At the ML-r2SCAN+rVV10 level, TeSeO in P-1 shows a predicted minimum direct band gap of 1.32 eV. At the ML-r2SCAN+rVV10 level, C19H12BrN in P-1 shows a predicted minimum direct band gap of 2.55 eV. According to ML-r2SCAN+U, CuEu2H4O12W2 in P2_1/c, #14 has a predicted minimum direct band gap of 0.75 eV. At the ML-r2SCAN+rVV10 level, Zr5Se2S8 in C2/m shows a predicted minimum direct band gap of 0.98 eV. At the ML-r2SCANh level, zinc silicon diphosphide in I-42d, #122 shows a predicted minimum direct band gap of 2.02 eV. According to ML-HSE06, O8Sr6Th in Fm-3m, #225 has a predicted minimum direct band gap of 5.07 eV. According to ML-HSE06+D3, Mg2CdSiSe4 in F-43m has a predicted minimum direct band gap of 2.04 eV. According to ML-r2SCAN+rVV10, In2Mg3S6 in C2, #5 has a predicted minimum direct band gap of 2.59 eV. At the ML-r2SCAN level, F4NiPb in Cmc2_1, #36 shows a predicted minimum direct band gap of 4.05 eV. According to ML-HSE06, CaLi2S2 in P-3m1, #164 has a predicted minimum direct band gap of 4.87 eV. According to ML-HSE06, Ba4BrSbSe2 in I4/mmm, #139 has a predicted minimum direct band gap of 1.19 eV. At the ML-r2SCAN level, Ag16Al8Ga7S32V in I-4, #82 shows a predicted minimum direct band gap of 0.88 eV. According to ML-r2SCAN, Tl2Hg11Cd4Te16 in Cm has a predicted minimum direct band gap of 0.39 eV. At the ML-r2SCAN+rVV10 level, Rb2S3SeY2 in P3m1, #156 shows a predicted minimum direct band gap of 3.01 eV. At the ML-HSEsol level, AsO3Tl in Pnma, #62 shows a predicted minimum direct band gap of 3.90 eV. According to ML-r2SCAN, Ba3H18NiSr4 in I222, #23 has a predicted minimum direct band gap of 1.97 eV.